ML-DFT-r2SCAN predicts that CaLa$_{2}$V$_{2}$ in Im-3, #204 has a free-carrier plasma frequency of 2.07 eV.

ML-r2SCAN+rVV10 with HSE06 band edges predicts that Pa-3 SrN2O6(100) on P4mm BaTiO3(100) has an E$_{v}$(SrN$_{2}$O$_{6}$) - E$_{v}$(BaTiO$_{3}$) of -1.47 eV.

ML-DFT-r2SCAN gives Ca2In on BP(110) a specific interface energy γ$_{i}$ of 0.43 J/m^2.

ML-r2SCAN+rVV10 predicts that InMo3Tc3Se8 in Pc (temperature: 300) has an average lattice thermal conductivity κ$_{L}$ at 300 K without isotope scattering (Boltzmann transport equation, r2SCAN) of 1.60 W m⁻¹ K⁻¹.

ML-DFT-r2SCAN predicts that GaPt$_{2}$U in P6$_{3}$/mmc, #194 has a formation energy of -0.89 eV per atom.

ML-DFT-r2SCAN predicts that monoclinic AlCuBi3P15SeO43(11-3) in #12 has a specific surface energy of 0.49 J/m^2.

ML-DFT-PBEsol predicts that KAgSe2 in Imma has a resistivity ρ at 300 K of 53 uOhm cm.

an ML model of a learned potential predicts that amorphous silicon aluminum yttrium titanium oxide (Si$_{0.42}$Al$_{0.27}$Y$_{0.17}$Ti$_{0.14}$O$_{1.78}$) has a dens. of 3.09 g/cm3.

ML-r2SCAN+rVV10 predicts that Pb(001)/rock salt-type NbN(001) (remark: this method failed a lab check) has an ideal work of separation of 0.97 J/m^2.

ML-DFT-HSE06 gives AsIn$_{2}$P(110) in I-42d, #122 (from the bulk band edges) a VBM depth below vacuum of 5.40 eV.

ML-DFT-r2SCAN predicts that PrCoSi2 in P21/m (remark: without LO-TO splitting) has a top zone-centre optical mode of 407 cm-1.

ML-r2SCAN with HSE06 band edges predicts that bismuth incorporated on the germanium sublattice (BiGe) in Ga$_{2}$GeN$_{4}$Zn in I-42m, #121 (remark: further charges may be stable) has a charge-state transition level (−1/0) referenced to the VBM of 2.70 eV.

ML-r2SCAN+rVV10 gives a dilute W impurity in Pd in R-3m, #166 a dissolution energy from the elemental solute of -0.66 eV.

ML-DFT-r2SCAN gives Mn3Ti on amorphous Al2O3 (remark: a learned potential made the glass) a W$_{sep}$ (unrelaxed) of 2.98 J/m^2.

ML-DFT-r2SCAN gives amorphous indium hafnium oxide (In$_{0.61}$Hf$_{0.39}$O$_{1.695}$) (remark: a learned potential made the glass) an ε(0) of 17.6.

ML-DFT-r2SCAN predicts that MgNi$_{4}$Ta in F-43m, #216 has a predicted VBM–CBM gap of 0.00 eV.

ML-DFT-r2SCAN gives ScY$_{2}$Zn$_{3}$(10-14) in P-3m1, #164 a WF of 3.51 eV.

ML-r2SCAN+rVV10 with HSE06 band edges gives Cu(111)/rock salt-type MgO(001) a Schottky barrier Φ$_{n}$ of 3.74 eV.

ML-r2SCAN+rVV10 with HSE06 band edges predicts that R3m MoS2(0001) on I4/mmm Bi2O2Se(103) has an E$_{v}$(MoS$_{2}$) - E$_{v}$(Bi$_{2}$O$_{2}$Se) of -0.07 eV.

ML-DFT-HSE06 predicts that Ga$_{2}$GeS$_{8}$SiZn$_{2}$ in P1, #1 has a predicted VBM–CBM gap of 3.09 eV.

ML-DFT-r2SCAN gives RbSe$_{2}$Y in R-3m, #166 (remark: without LO-TO splitting) a top zone-centre optical mode of 200 cm-1.

ML-DFT-r2SCAN predicts that MgNi3Ge2 in P63/mmc has a free-carrier plasma frequency of 5.39 eV.

ML-DFT-r2SCAN predicts that the Y impurity in Cu at T = 800 K has an intergranular segregation free energy of -1.41 eV.

ML-G0W0 with spin-orbit coupling gives Ba$_{6}$Lu$_{3}$NaO$_{20}$Ta$_{3}$ in P1, #1 a predicted VBM–CBM gap of 2.12 eV.

ML-DFT-HSE06 gives Cr$_{3}$Mg$_{2}$S$_{8}$Ti in P-3c1, #165 a predicted VBM–CBM gap of 1.34 eV.

ML-r2SCAN+rVV10 predicts that Ca$_{4}$K$_{3}$NaO$_{16}$Si$_{5}$ in C2, #5 has a bulk modulus K of 87 GPa.

ML-r2SCAN+rVV10 predicts that Y4CuSeS2 in P2/m (remark: without LO-TO splitting) has a top zone-centre optical mode of 271 cm-1.

ML-DFT-r2SCAN gives AsS$_{3}$Y in R3m, #160 a static dielectric constant κ of 24.4.

ML-DFT-r2SCAN predicts that amorphous Si-Sc-La-O (cation ratio Si:Sc:La = 77:17:6) (remark: a learned potential made the glass) has a predicted E$_{g}$ including tail states of 4.44 eV.

ML-r2SCAN+rVV10 predicts that the Co(10-10)–1L SnS$_{2}$ interface has a W$_{ad}$ (unrelaxed) of 5.77 J/m^2.

ML-r2SCAN on a learned potential's paths predicts that migration of the oxygen interstitial in NiO$_{6}$Ta$_{2}$ in R3, #146 (ion charge: 1, path: the easiest) has an activation energy for migration of 1.21 eV.

ML-DFT-r2SCAN gives the (001) surface of TaNbC3 in Pmmn a WF of 4.25 eV.